A fitted model's guesses for possibly hypothetical materials (not simulated directly)

We ran ML-r2SCAN+rVV10 on Nd5Sb3 (space group P63/mcm) and found that its product of resistivity and electron mean free path along the most favourable axis is 17 ×10⁻¹⁶ Ω m². We ran ML-r2SCAN on NaTa7Nb5GaC10 (space group P-62m) and found that its product of resistivity and electron mean free path along the most favourable axis is 17 ×10⁻¹⁶ Ω m². We ran ML-r2SCAN on ScCoIr2Ni4 (space group Pm) and found that its product of resistivity and electron mean free path along the most favourable axis is 11 ×10⁻¹⁶ Ω m². When ScHf3Al8 (space group R3m) is calculated with ML-r2SCAN, the product of resistivity and electron mean free path along the most favourable axis is 27 ×10⁻¹⁶ Ω m². When AgCu2BiSe4 (space group I-42m) is calculated with ML-r2SCAN, the product of resistivity and electron mean free path along the most favourable axis is 25 ×10⁻¹⁶ Ω m². When BaIn2Ge2 (space group P-3m1) is calculated with ML-r2SCAN, the product of resistivity and electron mean free path along the most favourable axis is 118 ×10⁻¹⁶ Ω m². When La2NiAuN (space group P4/mmm) is calculated with ML-r2SCAN, the product of resistivity and electron mean free path along the most favourable axis is 11 ×10⁻¹⁶ Ω m². When PdAgF6 (space group R-3m) is calculated with ML-r2SCAN, the product of resistivity and electron mean free path along the most favourable axis is 38 ×10⁻¹⁶ Ω m².